Output of a DFT surrogate for real and hypothetical materials (not first-principles results)

Fe(110)/BaF2(111) was studied in ML-r2SCAN+rVV10 (remark: this method failed a lab check), where its work of separation equals 0.6 J/m².
BaNi5B2 in Immm was studied in ML-DFT (r2SCAN), where its bulk modulus equals 124 GPa.
glassy Sb30Ti24S46 was studied in ML-r2SCAN with HSE06's shift (remark: a learned potential made the glass; this method failed a lab check), where its estimated Tauc gap equals 1.4 eV.
Within ML-r2SCAN+rVV10, Mg5Sc10Ni3Ag2Te20 in Fd-3m is found to have a formation energy of -1.1 eV/atom.
Na2LiAsS4 in I-4 was studied in ML-hybrid DFT (HSE06), where its estimated band gap equals 3.2 eV.
the AlAs1−xSbx (x = 0.6875)/GaAs1−xSbx (x = 0.9375) heterojunction (substrate: InP(001)) was studied in ML-HSE06+SOC (remark: this method failed a lab check), where its electron barrier from the first layer into the second equals 0.0 eV.
Within ML-HSE06+SOC, the GaAs/InAs1−xPx (x = 0.6875) heterojunction (substrate: InAs(001)) (remark: this method failed a lab check) is found to have an electron barrier from the first layer into the second of 0.1 eV.
Within ML-DFT (r2SCAN), a neutral O monovacancy in Ti2SiO6 in P-31m (O-rich growth conditions) is found to have a formation energy of 4.9 eV.
the AuSb2/GaP(001) metal-semiconductor junction was studied in ML-DFT (r2SCAN), where its interface energy equals 0.8 J/m².
Within ML-r2SCAN+rVV10, Mg(0001) on SrHg(100) (remark: this method failed a lab check) is found to have a work of separation of 1.3 J/m².
Within ML-DFT (r2SCAN), LaTi2Zn in Cmcm is found to have a plasma frequency of 2.3 eV.
Within ML-r2SCAN+U, GdCr3(NdO3)4 in R32 (evaluated at temperature T = 300 K) is found to have an isotopically pure lattice thermal conductivity of 3.0 W/(m K).
Within ML-r2SCAN+rVV10 with HSE06 band edges, a Mo3B2(100) contact on cubic GaN(110) (remark: this method failed a lab check) is found to have an electron barrier of 0.8 eV.
Interstitial Na in MgAl2O4 in Pnma was studied in an ML model of the study of a defect (r2SCAN, against HSE06's band edges, with one trapped carrier's self-interaction removed) (remark: further charges may be stable), where its defect's formation energy in mid-gap, under the growth that favours it equals 4.5 eV.
Within ML-HSE06+SOC, In0.1875Ga0.8125Sb/In0.625Ga0.375As0.4375Sb0.5625 on In0.1875Ga0.8125Sb(110) (remark: this method failed a lab check) is found to have a hole barrier from the first layer into the second of 0.2 eV.
Mg4Ti3Cu2O11 in P21 was studied in ML-r2SCAN+U, where its shear modulus equals 59 GPa.
Al on Si's site in Mg3Al2Si3O12 in Ia-3d was studied in ML-r2SCAN with HSE06 band edges (remark: further charges may be stable), where its transition level above valence band (0/-1) equals 1.6 eV.
A Li substitutional on Zn in CdZnTe2 in I-42d (under the most favorable growth conditions for the defect) was studied in ML-r2SCAN+rVV10 with HSE06 band edges (remark: further charges may be stable), where its formation energy with Fermi level in mid gap equals 0.0 eV.
Mg3Al4C4S in R-3m was studied in ML-DFT (r2SCAN), where its formation energy equals -0.4 eV/atom.
Sn4AsSe3 in R-3m was studied in ML-DFT (r2SCAN), where its resistivity at 300 K equals 60 μΩ cm.
Within ML-DFT (r2SCAN), Ta4SiC2 in Cmcm is found to have a resistivity at 300 K of 54 μΩ cm.
La2Mg6Al6SnO20 in P-1 was studied in ML-DFT (r2SCAN), where its static dielectric constant equals 16.
Within an ML model of the study of adsorption in HSE06 (starting from r2SCAN's structures), the (11-1) face of Li3GdCl6 in C2 is found to have an adsorption energy of H by HSE06 of 1.4 eV.
Within ML-r2SCAN+rVV10, glassy 49.7SiO2-22.3Ta2O5-22.9BaO-5.1Al2O3 (mol%) (remark: a learned potential made the glass) is found to have a Young's modulus of 66 GPa.
amorphous As55Te45 was studied in ML-r2SCAN+D3 (remark: a learned potential made the glass), where its estimated gap without tail states equals 1.0 eV.
Within ML-HSEsol, Pb2ICl2 in C2/m (remark: without LO-TO splitting) is found to have a highest zone-center phonon of 184 cm-1.
the La0.5Y0.5Al0.25Ga0.75O3/BiScO3 heterojunction (substrate: SrSnO3(001)) was studied in an ML model of a dielectric-dependent hybrid+SOC (remark: this method failed a lab check), where its hole barrier from the first layer into the second equals -0.9 eV.
Pt3Sn on 3C-SiC(110) was studied in ML-DFT (r2SCAN), where its interface energy equals 0.7 J/m².
SrCa(OH)2Cl2 in P3m1 was studied in ML-DFT (r2SCAN), where its electron effective mass equals 0.4 m_e.
Within ML-r2SCAN+rVV10, CdSnAs2(110) on Pd4Se(001) (remark: this method failed a lab check) is found to have a work of separation of 2.4 J/m².
Co2Si(100) on Ni2B(211) was studied in ML-r2SCAN+rVV10 (remark: this method failed a lab check), where its work of separation equals 4.9 J/m².
Within ML-DFT (r2SCAN), glassy 57SiO2-30HfO2-13TiO2 (mol%) (remark: a learned potential made the glass) is found to have a static dielectric constant of 8.